Values estimated by a neural network for real and hypothetical materials

CaF2(111) [Fm-3m] with a BaTiO3(11-20) [R3m] overlayer was studied in ML-r²SCAN+rVV10 (remark: this method failed a lab check), where its work per unit area to separate the interface into two free surfaces equals 1.06 J/m^2.